Estimates, from a fitted model

For each compound: ML-estimated room-temperature thermal conductivity [W/(m K)]; ML-estimated modulus of elasticity [GPa]; ML-estimated heat of formation [eV atom⁻¹]; ML-estimated linear thermal expansion coefficient [ppm/K]; ML-estimated Debye θ [kelvin]
magnesium tin arsenide (MgSnAs2) | 5.6, 60, -0.37, 4.8, 270
NiGe3S7 | 3.47, 48.9, -0.46, 12.2, 250
aluminum gold sulfide (AlAuS2) | 3.53, 73, -0.82, 8.3, 240
barium lanthanum fluoride (Ba0.7La0.001F2.3) | 1.41, 51, -3.10, 22.1, 250
iron arsenide (Fe3As) | 8.2, 136, -0.13, 12.9, 320
strontium gadolinium zinc oxide (Sr2Gd6ZnO12) | 1.50, 156, -3.46, 11.6, 380
Tl0.088Cu0.792Ag0.1InTe2 | 1.64, 46.0, -0.33, 9.4, 180
Na0.25Li0.75F | 7.2, 95, -3.15, 33.5, 610